Estimated by a model fitted to DFT

Compound & Functional & Remark & Result \\
\hline
fcc Co(100) grown on bcc Mo(110) & surrogate r2SCAN+rVV10 & - & separation work 4.89 J/m2 \\
Fd-3m SrPd2(110) on P-3m1 Pr2O2Se(01-11) & surrogate r2SCAN+rVV10 & this method failed a lab check: work of separation & separation work 1.27 J/m2 \\
cubic ZrN(100) grown on cubic LaTe(100) & surrogate r2SCAN+rVV10 & - & separation work 1 J/m2 \\
cubic ZrO2(111) grown on orthorhombic CuSbS2(001) & surrogate r2SCAN+rVV10 & - & separation work 0.72 J/m2 \\
hexagonal PdTe(0001) grown on hexagonal Zr5Al3C(0001) & surrogate r2SCAN+rVV10 & - & separation work 3.64 J/m2 \\
rhombohedral Ni3C(11-23) grown on hexagonal AlN(10-10) & surrogate r2SCAN+rVV10 & this method failed a lab check: work of separation & separation work 2.63 J/m2 \\
tetragonal NbAs(101) grown on α-MoB(001) & surrogate r2SCAN+rVV10 & - & separation work 3.22 J/m2 \\
Pnma Ru2Si(010) on Pnma TiSi(110) & surrogate r2SCAN+rVV10 & - & separation work 3.69 J/m2 \\
AgMg(110)–MgF2(101) interface & surrogate r2SCAN+rVV10 & this method failed a lab check: a work of adhesion's change between two substrates & ideal work of separation (W_sep) 0.78 J/m2 \\
cubic YH2(111) grown on orthorhombic BaCO3(001) & surrogate r2SCAN+rVV10 & this method failed a lab check: work of separation & separation work 0.41 J/m2 \\
P63/mmc Tc(10-11) on P21/m HfSe3(001) & surrogate r2SCAN+rVV10 & this method failed a lab check: work of separation & separation work 2.08 J/m2 \\
CsCl-type YbPd(110) grown on tetragonal Ta5Si3(110) & surrogate r2SCAN+rVV10 & - & separation work 2.96 J/m2 \\
fcc Au(111) grown on hexagonal NiSb(10-11) & surrogate r2SCAN+rVV10 & - & separation work 2.23 J/m2 \\
R-3c Ni3C(11-23) on Pm-3n W(100) & surrogate r2SCAN+rVV10 & - & separation work 5.51 J/m2 \\
cubic TiIr3(111) grown on hexagonal SrIn2P2(0001) & surrogate r2SCAN+rVV10 & this method failed a lab check: work of separation & separation work 2.73 J/m2 \\
I4/mmm TaNi2(110) on F-43m CdTe(111)A & surrogate r2SCAN+rVV10 & this method failed a lab check: work of separation & separation work 1.67 J/m2 \\
trigonal ZrTe2(0001) grown on tetragonal LaOF(101) & surrogate r2SCAN+rVV10 & this method failed a lab check: work of separation & separation work 0.41 J/m2 \\
cubic LaZn(110) grown on tetragonal NiF2(110) & surrogate r2SCAN+rVV10 & this method failed a lab check: work of separation & separation work 0.93 J/m2 \\
Ga(010) on Ta-ended Ta2N(10−11) (ε-Fe2N structure) & surrogate r2SCAN+rVV10 & this method has passed no lab check, and failed one on pairs that react & ideal work of separation (W_sep) 3.83 J/m2 \\
P63/mmc MnAs(10-10) on I4/mmm Gd2BiO2(001) & surrogate r2SCAN+rVV10 & - & separation work 2.19 J/m2 \\
trigonal IrGe4(10-11) grown on orthorhombic Nb3B4(001) & surrogate r2SCAN+rVV10 & - & separation work 3.57 J/m2 \\
fcc Pd(111) grown on hexagonal Sr(0001) & surrogate r2SCAN+rVV10 & - & separation work 3.07 J/m2 \\
hexagonal TaB2(0001) grown on tetragonal WSi2(110) & surrogate r2SCAN+rVV10 & - & separation work 5.23 J/m2 \\
tetragonal TiGa3(001) grown on rhombohedral Sr2NBr(10-11) & surrogate r2SCAN+rVV10 & this method failed a lab check: work of separation & separation work 0.7 J/m2 \\